Cs$_2$NaErI$_6$ [Fm$\bar{3}$m, cubic], I self-interstitial (I$_{\mathrm{i}}$) by ML-HSE06 hybrid DFT (remark: further charges may be stable; 4f levels left out) => (-1/0) charge transition level above the VBM 1.58 eV
CuAl3As2Se2 [P-4m2], Cu vacancy by ML-r²SCAN with HSE06 band edges (remark: further charges may be stable) => (-1/0) charge transition level above the VBM 0.11 eV
ScGaAlN$_3$ [Cc, monoclinic], vacant Sc site (Vac$_{\mathrm{Sc}}$) by ML-r²SCAN with HSE06 band edges (remark: further charges may be stable) => (-1/0) charge transition level above the VBM 1.81 eV
Sn(IO3)4 [P-1], N on O's site by ML-r²SCAN+rVV10 with HSE06 band edges (remark: further charges may be stable) => (-1/0) charge transition level above the VBM 1.80 eV
Sn$_2$O(CN$_2$) (tin(II) oxide carbodiimide) [Pccn, orthorhombic], antisite N on the Sn sublattice (N$_{\mathrm{Sn}}$) by ML-r²SCAN with HSE06 band edges (remark: further charges may be stable) => (-1/0) charge transition level above the VBM 0.07 eV
Sr3AlP3 [Pnma], Fe on Al's site by ML-HSE06 hybrid DFT (remark: further charges may be stable) => (-1/0) charge transition level above the VBM 0.86 eV
Cs$_3$Tl$_2$B$_5$Se$_{15}$ [Pc, monoclinic], substitutional C impurity at the Cs site (C$_{\mathrm{Cs}}$) by ML-r²SCAN with HSE06 band edges (remark: further charges may be stable) => (-1/0) charge transition level above the VBM 0.86 eV
Ag$_3$PS$_4$ (silver tetrathiophosphate) [Pmn2$_1$, orthorhombic], substitutional Cl impurity at the S site (Cl$_{\mathrm{S}}$) by ML-r²SCAN with HSE06 band edges (remark: further charges may be stable) => (-1/0) charge transition level above the VBM 1.27 eV